Properties predicted by machine learning for real and hypothetical materials (not simulated directly)

compound & symmetry & system & functional & formation energy of a close antisite pair [eV] \\
\hline
AgAlSe2 (silver aluminum diselenide) & I-42d & Al–Ag exchange defect, charge: 0 & ML-r2SCAN+rVV10 & 1.6 \\
Ca6TeSeO12 & Ama2 & Ca–Te exchange defect, charge: 0 & ML-r²SCAN & 4.3 \\
scandium indium sulfide (ScInS2) & R3m & Sc–In exchange defect, charge: 0 & ML-r2SCAN+rVV10 & 2.5 \\
AsIrS & P213 & As–Ir exchange defect, charge: 0 & ML-r²SCAN & 4.7 \\
AuIn5Se4S4 & Pca21 & In–Se exchange defect, charge: 0 & ML-r2SCAN+rVV10 & 2.6 \\
Nb2CP & P63/mmc & C–P exchange defect, charge: 0 & ML-r²SCAN & 3.3 \\
Y-Th-Pd-Ru compound YThPd2Ru4 & Fm-3m & Pd–Y exchange defect, charge: 0 & ML-r²SCAN & 0.8 \\
RaSeO3 & P21/m & Se–O exchange defect, charge: 0 & ML-r²SCAN & 5.0 \\
CdH18PbC20O8 & P6322 & Cd and Pb on each other's sites, charge: 0 & ML-r2SCAN+rVV10 & 0.6 \\
Fe-In compound FeIn & P4/mmm & In–Fe exchange defect, charge: 0 & ML-r²SCAN & 1.0 \\
cesium thallium zinc fluoride (CsTlZnF4) & P21/m & F–Zn exchange defect, charge: 0 & ML-r²SCAN & 2.7 \\
Zr-Fe-Co-Rh compound Zr12Fe7Co2Rh3 & I41/acd & Fe–Zr exchange defect, charge: 0 & ML-r²SCAN & 1.4 \\